{"formula": "GaTe monolayer supported on Zn(10-10)", "xc": "ML-r2SCAN+rVV10 with HSE06 band edges", "remark": "this method failed a lab check", "electron barrier [eV]": 0.7}
{"formula": "ZrS3 monolayer supported on AuIn2(111)", "xc": "ML-r2SCAN+rVV10 with HSE06 band edges", "remark": "this method failed a lab check", "electron barrier [eV]": 0.1}
{"formula": "monolayer α-In2Se3 (octahedral In down) on TaS2", "xc": "ML-r2SCAN+rVV10 with HSE06 band edges", "remark": "this method failed a lab check", "electron barrier [eV]": 0.6}
{"formula": "PtS2 monolayer supported on Ni(111)", "xc": "ML-r2SCAN+rVV10 with HSE06 band edges", "remark": "this method failed a lab check", "electron barrier [eV]": 1.2}